A machine-learned model estimated all of the following values to approximate the stated functional; they are not calculations or measurements. Some random noise has been added.

For Se on C's site next to interstitial Cu in 4H-SiC (P63mc), the binding energy (neutral pair from neutral constituents, positive = bound) at the estimated HSE level of theory is about -0.2 eV.
According to estimated r²SCAN, the film-substrate work of separation (including relaxation, with the impurity remaining on the surface where it is more stable) for Sb(0001) in contact with B-terminated ScB2(11-21) (aluminium diboride type) across an interface containing 1.67 ML of Ti (remark: not checked against measurements) equals about 2.5 J/m².
The estimated HSE functional places the incremental interstitial binding energy for an extra Cr atom between lattice sites attached to a cluster of three Sn substituted next to a vacancy in diamond-cubic Ge (Fd-3m) (remark: all defects neutral) at about 2.2 eV.
This section concerns interstitial Al next to interstitial Cl in diamond cubic Si (Fd-3m), whose binding energy (positive if bound) for neutral pair from neutral constituents in estimated HSE is about 0.66 eV.
The bulk-to-interface segregation energy that estimated r²SCAN assigns to one Sc atom in an interstitial position at the boundary between SiGe(100) and a film of VRh3 (relaxed from COD 1523066) (remark: an idealized interface) is -3.9 eV.
